Values estimated by a neural network for materials that may not exist

Crystal, Space group, Theory, Result
Ra3GaO6, P21/c, ML-r²SCAN shifted to the HSE06 gap, threshold energy for direct absorption of 10 per micrometer 2.32 eV
orthorhombic Ba3GeSe4, #31, ML-r²SCAN+rVV10, first-order pressure coefficient of the electronic gap -68 meV/GPa